Surrogate-model predictions for materials that may not exist (not calculations):

ML-r2SCAN meta-GGA run on Ca2Mg5Zn4 (space group Immm) finished: absorptive part of the interband relative permittivity at 1 eV = 45.5
ML-r2SCAN meta-GGA run on Sc4MgRh3 (space group Pmmm) finished: absorptive part of the interband relative permittivity at 1 eV = 33.6
ML-r2SCAN meta-GGA run on TiCo2Cu (space group P4/mmm) finished: absorptive part of the interband relative permittivity at 1 eV = 27.8
ML-r2SCAN meta-GGA run on Ba5Ca6Al (space group C2/m) finished: absorptive part of the interband relative permittivity at 1 eV = 27.8
ML-r2SCAN meta-GGA run on Mg4Pt2CuAg (space group R-3m) finished: absorptive part of the interband relative permittivity at 1 eV = 24.9
ML-r2SCAN meta-GGA run on MnCu3Al2 (space group P-3m1) finished: absorptive part of the interband relative permittivity at 1 eV = 27.6
ML-r2SCAN meta-GGA run on SrZn4 (space group Cmcm) finished: absorptive part of the interband relative permittivity at 1 eV = 37.0
ML-r2SCAN meta-GGA run on HfY5Zn3 (space group P63/mcm) finished: absorptive part of the interband relative permittivity at 1 eV = 34.1
ML-r2SCAN meta-GGA run on Pd6FeAs (space group P4/mmm) finished: absorptive part of the interband relative permittivity at 1 eV = 55.9
ML-r2SCAN meta-GGA run on ZrNb (space group Pmmn) finished: absorptive part of the interband relative permittivity at 1 eV = 52.6
ML-r2SCAN meta-GGA run on Hf2Cu3Sb3Te4Ir12 (space group R-3) finished: absorptive part of the interband relative permittivity at 1 eV = 27.3
ML-r2SCAN meta-GGA run on Ni3Pd4Cu (space group C2/m) finished: absorptive part of the interband relative permittivity at 1 eV = 43.2
ML-r2SCAN meta-GGA run on CaZn2Ga3 (space group Immm) finished: absorptive part of the interband relative permittivity at 1 eV = 56.0
ML-r2SCAN meta-GGA run on NbScGa2 (space group I-4m2) finished: absorptive part of the interband relative permittivity at 1 eV = 28.1
ML-r2SCAN meta-GGA run on Y6Bi5 (space group Immm) finished: absorptive part of the interband relative permittivity at 1 eV = 12.1
ML-r2SCAN meta-GGA run on MgSc4Se5 (space group I4/m) finished: absorptive part of the interband relative permittivity at 1 eV = 10.1
ML-r2SCAN meta-GGA run on Ta2B3Rh4Se4 (space group F222) finished: absorptive part of the interband relative permittivity at 1 eV = 14.9
ML-r2SCAN meta-GGA run on LaPd2Ni (space group P4/mmm) finished: absorptive part of the interband relative permittivity at 1 eV = 8.7
ML-r2SCAN meta-GGA run on Ca2RuIn (space group P3m1) finished: absorptive part of the interband relative permittivity at 1 eV = 22.4
ML-r2SCAN meta-GGA run on AgGa3Si4 (space group Imm2) finished: absorptive part of the interband relative permittivity at 1 eV = 15.8
ML-r2SCAN meta-GGA run on MoSb2S (space group P21/m) finished: absorptive part of the interband relative permittivity at 1 eV = 11.7
ML-r2SCAN meta-GGA run on La2Sc6Ti3O3 (space group Pm-3m) finished: absorptive part of the interband relative permittivity at 1 eV = 33.1
ML-r2SCAN meta-GGA run on Pd5Zn2Si (space group Pbam) finished: absorptive part of the interband relative permittivity at 1 eV = 51.2
ML-r2SCAN meta-GGA run on Ti3Au2C2Sb (space group P4/mmm) finished: absorptive part of the interband relative permittivity at 1 eV = 38.5
ML-r2SCAN meta-GGA run on Cr3GaCN (space group P-3m1) finished: absorptive part of the interband relative permittivity at 1 eV = 32.2
ML-r2SCAN meta-GGA run on Zr3Sc3Zn9Pd7 (space group Immm) finished: absorptive part of the interband relative permittivity at 1 eV = 41.9
ML-r2SCAN meta-GGA run on MgMnRh4 (space group Pbcn) finished: absorptive part of the interband relative permittivity at 1 eV = 66
ML-r2SCAN meta-GGA run on Ti2CuC (space group Cmcm) finished: absorptive part of the interband relative permittivity at 1 eV = 31.1
ML-r2SCAN meta-GGA run on HfZrSb (space group P4/nmm) finished: absorptive part of the interband relative permittivity at 1 eV = 27.2
ML-r2SCAN meta-GGA run on Co2PtO4 (space group Fd-3m) finished: absorptive part of the interband relative permittivity at 1 eV = 10.1
ML-r2SCAN meta-GGA run on LaPt2In9 (space group P6/mmm) finished: absorptive part of the interband relative permittivity at 1 eV = 58
ML-r2SCAN meta-GGA run on Ca2Sn2Pd3 (space group Fmmm) finished: absorptive part of the interband relative permittivity at 1 eV = 30.0